| formula | space group | system | method | ionization potential [eV] |
|---|---|---|---|---|
| TaOP | P2_1/c | (100) slab, from the bulk band edges | ML-hybrid DFT (HSE06) | 6.32 |
| SrLaPSe | P4/mmm | (110) surface, from the bulk band edges | ML-hybrid DFT (HSE06) | 4.04 |